ML estimates for materials that may not exist (not simulated directly):

Calculations on the (150) Ba₅Sb₂Te₄ surface in C222₁, orthorhombic with ML-r2SCAN+rVV10 yield an ionisation energy of 3.7 eV.
Calculations on the (100) LiLaO₂ surface in I4₁/amd, tetragonal with ML-r²SCAN yield an ionisation energy of 4.1 eV.
Calculations on the (101̄) CdAl₂O₄ surface in C2/c, monoclinic with ML-r2SCAN+rVV10 yield an ionisation energy of 6.5 eV.
Calculations on the (010) Sc₆SiI₈Pd₄ surface in P1̄, triclinic with ML-r²SCAN yield an ionisation energy of 4.6 eV.
Calculations on the (112̄1) GeAsH surface in P3m1, trigonal with ML-r2SCAN+rVV10 yield an ionisation energy of 5.3 eV.
Calculations on the (0001) Cs₃Ge₂Br₇ surface in P6₃/m, hexagonal with ML-r2SCAN+rVV10 yield an ionisation energy of 5.1 eV.
Calculations on the (312) surface of Rb11Bi5O12 in Cm with ML-r2SCAN+rVV10 yield an ionisation energy of 2.8 eV.
Calculations on the (011̄) Sb₄O₇Se surface in P1̄, triclinic with ML-r2SCAN+D4 yield an ionisation energy of 5.7 eV.